Q: What does ML-r2SCAN+rVV10 give for non-crystalline Te–Se (22 at.% Te and 78 at.% Se) (remark: a learned potential made the glass)?
A: The mass density is 4.65 g/cc.

Q: What does ML-r2SCAN+U give for Fe7O9H3 in R3?
A: The bulk modulus B_0 is 139 GPa.